ML-DFT-r2SCAN predicts that Sc2Zr3N4 (space group P-3m1) has a vibrational free energy (50 K) of 62.4 meV/atom.
ML-DFT-r2SCAN gives Sr3LaVO11 (space group I41/amd) a vibrational free energy (50 K) of 60.8 meV/atom.
ML-DFT-r2SCAN predicts that Ca5MnP4 (space group Cm) has a vibrational free energy (50 K) of 34.7 meV/atom.
ML-DFT-r2SCAN predicts that LaY2Sn2Pt7 (space group Pmm2) has a vibrational free energy (50 K) of 19.0 meV/atom.